A fitted model's guesses for possibly hypothetical materials (not first-principles results).

According to ML-r2SCAN+rVV10 with HSE06 band edges, an orthorhombic TiGe2 (111) contact to rhombohedral Bi2Te2Se (0001) (remark: this method failed a lab check) has a barrier height Φ_Bn of -0.67 eV. At the ML-r2SCAN+rVV10 with HSE06 band edges level, a tetragonal Pt2Si (100) contact to thortveitite-type In2Si2O7 (110) (remark: this method failed a lab check) shows a barrier height Φ_Bn of 1.10 eV. At the ML-r2SCAN+rVV10 with HSE06 band edges level, a rutile-type RuO2 (110) contact to hexagonal ZnO (11-20) (remark: this method failed a lab check) shows a barrier height Φ_Bn of 0.91 eV. According to ML-r2SCAN+rVV10 with HSE06 band edges, P63/mmc V2AlC(0001) on Fm-3m ThO2(111) (remark: this method failed a lab check) has a barrier height Φ_Bn of 1.52 eV. At the ML-r2SCAN+rVV10 with HSE06 band edges level, a cubic CoAl (111) contact to cubic GeTe (100) (remark: this method failed a lab check) shows a barrier height Φ_Bn of 0.32 eV. At the ML-r2SCAN+rVV10 with HSE06 band edges level, a full-Heusler Co2FeAl (110) contact to olivine-type BeAl2O4 (010) (remark: this method failed a lab check) shows a barrier height Φ_Bn of 3.72 eV. At the ML-r2SCAN+rVV10 with HSE06 band edges level, a hexagonal Hf (0001) contact to tetragonal AlInP2 (001) [zincblende (100)] (remark: this method failed a lab check) shows a barrier height Φ_Bn of 1.03 eV. According to ML-r2SCAN+rVV10 with HSE06 band edges, an orthorhombic Ru2Si (001) contact to cubic GaP (110) (remark: this method failed a lab check) has a barrier height Φ_Bn of 1.21 eV.